Rough figures, taken from calculations and perturbed at random.

Density functional theory with approximate HSE06 hybrid DFT puts the binding energy (positive if they attract) (between neutral defects) for the (Si_Ge–Bi_Ge) defect complex in diamond-cubic germanium at 0.18 eV.
The value we adopt for the approximate HSE06 hybrid DFT transition level above valence band (0/-2) of interstitial H next to interstitial H in h-BN (P63/mmc) is about 4.71 eV.
The approximate r2SCAN+rVV10 with HSE06 band edges number for the conduction offset (film less substrate) of Pca21 HfO2(110) on Ia-3 Sc2O3(110) is about 0.5 eV.
For the activation energy of diffusion for Ag-vacancy-assisted migration of Ag-site Ni in fcc silver, the approximate r2SCAN meta-GGA value is about 1.5 eV.
Here the top of the highest hop in which the guest moves for Al-vacancy-assisted migration of Al-site Fe in θ-alumina (3- charge state, unpaired electrons: 5) is given by approximate r2SCAN meta-GGA as about 2.2 eV.
The table lists the approximate HSE06 + spin-orbit coupling shift of the electron barrier for silicon contacted by amorphous Pt0.50Si0.50 (sample 4) with As in place of Si at site 1 of plane 2 (4 neighboring Si atoms) as about -0.4 eV.
Property: binding energy (positive if they attract) (between neutral defects); system: the (V_Mo–Cl_S) defect complex in 2H-molybdenum disulfide (P63/mmc, hexagonal); approximate HSE06 hybrid DFT value: about 2.72 eV.
For the segregation energy (from the interior of In0.5Ga0.5P) of interfacial S occupying As or P lattice sites in the In0.5Ga0.5P/GaAs(001) heterostructure (0.78×10¹⁴/cm²), approximate r2SCAN meta-GGA yields about 0.04 eV.
The table lists the approximate LDA (VASP) segregation energy per defect for a Σ5(210) grain boundary in Co with C in hole 1 and P for its tight atom, in a 2-fold cell as about -0.44 eV.
